Estimates for ideal, clean interfaces

{"compound": "Sn (110) (I41/amd) grown on Cu (110) (Fm-3m)", "method": "ML-estimated r2SCAN+rVV10", "interface separation energy [J/m²]": 2.27}
{"compound": "WC (10-10) (P-6m2) grown on PbSe (100) (Fm-3m)", "method": "ML-estimated r2SCAN+rVV10", "remark": "this method failed a lab check: work of separation", "interface separation energy [J/m²]": 1.04}
{"compound": "SrMg2N2 (0001) (P-3m1) grown on SrSb2O6 (11-20) (P-31m)", "method": "ML-estimated r2SCAN+rVV10", "interface separation energy [J/m²]": 1.46}
{"compound": "P-6m2 WC(10-10) on P63/mmc Mg(10-10)", "method": "ML-estimated r2SCAN+rVV10", "interface separation energy [J/m²]": 2.51}
{"compound": "Co2AlSi2 (01-11) (P-3m1) grown on IrP3 (100) (Im-3)", "method": "ML-estimated r2SCAN+rVV10", "remark": "this method failed a lab check: work of separation", "interface separation energy [J/m²]": 2.1}
{"compound": "NbO (100) (Pm-3m) grown on TiO (201) (C2/m)", "method": "ML-estimated r2SCAN+rVV10", "interface separation energy [J/m²]": 3.04}
{"compound": "Fm-3m Rh(111) on P-421m AgYTe2(100)", "method": "ML-estimated r2SCAN+rVV10", "remark": "this method failed a lab check: work of separation", "interface separation energy [J/m²]": 2.07}
{"compound": "PdSi (111) (Pnma) grown on NbRu (110) (P4/mmm)", "method": "ML-estimated r2SCAN+rVV10", "interface separation energy [J/m²]": 4.24}
{"compound": "anti-anatase-structured Mo2N (100)–Be (0001) interface", "method": "ML-estimated r2SCAN+rVV10", "remark": "this method has passed no lab check, and failed one on pairs that react", "work of interfacial separation per unit area [J/m²]": 3.29}
{"compound": "Fm-3m Al(110) on Pnma BaCu2Se2(001)", "method": "ML-estimated r2SCAN+rVV10", "remark": "this method failed a lab check: work of separation", "interface separation energy [J/m²]": 1.72}
{"compound": "C (110) (Fd-3m) grown on ZnPtF6 (01-12) (R-3)", "method": "ML-estimated r2SCAN+rVV10", "interface separation energy [J/m²]": 0.99}
{"compound": "Cr3C (001) (Pnma) grown on SrPd5 (10-10) (P6/mmm)", "method": "ML-estimated r2SCAN+rVV10", "interface separation energy [J/m²]": 4.98}
{"compound": "P42/mnm TaO2(100) on P63/mmc C(0001)", "method": "ML-estimated r2SCAN+rVV10", "interface separation energy [J/m²]": 0.43}
{"compound": "P6422 TaSi2(0001) on P-3m1 MgO2H2(0001)", "method": "ML-estimated r2SCAN+rVV10", "remark": "this method failed a lab check: work of separation", "interface separation energy [J/m²]": 0.46}
{"compound": "Ta3AlC2 (0001) (P63/mmc) grown on Mo (110) (Im-3m)", "method": "ML-estimated r2SCAN+rVV10", "interface separation energy [J/m²]": 5.53}
{"compound": "CoGa (110) (Pm-3m) grown on BeF2 (10-10) (P3121)", "method": "ML-estimated r2SCAN+rVV10", "remark": "this method failed a lab check: work of separation", "interface separation energy [J/m²]": 0.41}
{"compound": "RuAl (100) (Pm-3m) grown on LuRh2 (110) (Fd-3m)", "method": "ML-estimated r2SCAN+rVV10", "interface separation energy [J/m²]": 4.47}
{"compound": "NiTe2 (0001) (P-3m1) grown on ZnO (10-10) (P63mc)", "method": "ML-estimated r2SCAN+rVV10", "remark": "this method failed a lab check: work of separation", "interface separation energy [J/m²]": 0.62}
{"compound": "Al-terminated 211 MAX-structured V2AlC (0001)–Pd (001) interface", "method": "ML-estimated r2SCAN+rVV10", "remark": "this method has passed no lab check, and failed one on pairs that react", "work of interfacial separation per unit area [J/m²]": 4.9}
{"compound": "ZrRu (100) (Pm-3m) grown on Co2Si (100) (Pnma)", "method": "ML-estimated r2SCAN+rVV10", "interface separation energy [J/m²]": 5.4}
{"compound": "Pd3S (111) (Cmcm) grown on SrS2 (100) (I4/mcm)", "method": "ML-estimated r2SCAN+rVV10", "remark": "this method failed a lab check: work of separation", "interface separation energy [J/m²]": 1.56}
{"compound": "YP (100) (Fm-3m) grown on Ti (0001) (P63/mmc)", "method": "ML-estimated r2SCAN+rVV10", "interface separation energy [J/m²]": 2.5}
{"compound": "P-421c Pd4Se(110) on P4/nmm CaHI(001)", "method": "ML-estimated r2SCAN+rVV10", "remark": "this method failed a lab check: work of separation", "interface separation energy [J/m²]": 0.71}
{"compound": "Cu3Au (111) (Pm-3m) grown on BeF2 (10-10) (P3121)", "method": "ML-estimated r2SCAN+rVV10", "remark": "this method failed a lab check: work of separation", "interface separation energy [J/m²]": 0.55}